compound  space group  case  theory  remark  result
a-SiO2/a-HfO2 heterostructure with a ternary oxide interlayer of 75 cation% In and 25 cation% Sn  -  -  ML-r2SCAN meta-GGA  a learned potential made the glass; this method failed a lab check; the HfO2 is largely crystalline  threshold-voltage change (ΔVTH) -0.13 V
Cs4BaGeTe6Se3  P21  -  ML-r2SCAN+rVV10  -  me* 0.8 m_0
bilayer BiBr3  -  -  ML-r2SCAN+rVV10  this method failed a lab check  reversible work of separation per unit interface area 0.18 J/m²
hexagonal Zr  #191  dilute-limit Cu incorporation  ML-r2SCAN meta-GGA  -  solution energy referenced to the solute's elemental chemical potential 0.6 eV
(107) tetragonal La3Mg3Ru2 surface  #139  -  ML-r2SCAN meta-GGA  -  surface energy per unit area 0.8 J/m²
Sr3AlSb3  Cmce  Sb and Al on each other's sites, charge: 0  ML-r2SCAN meta-GGA  -  energy cost of swapping two nearby atoms 3.1 eV
amorphous Ti0.8B0.2O1.9 on SiGe  -  -  ML-r2SCAN with hybrid band edges  a learned potential made the glass; this method failed a lab check  conduction band offset (CBO, the insulator relative to the semiconductor) 0.6 eV
monoclinic BiF7Pd  #4  -  ML-r2SCAN meta-GGA  -  electronic part of the relative permittivity (εel) 3.7